Approximate values from a learned model for possibly hypothetical materials (not calculations):

[ML-r2SCAN+rVV10 with HSE06 band edges] Cr(110) deposited on BeO(101̄0): electron barrier height = 4.99 eV
[ML-r2SCAN+rVV10 with HSE06 band edges] Sr(111) on Sr-ended SrHfO3(101) (orthorhombic perovskite structure): electron barrier height = 1.26 eV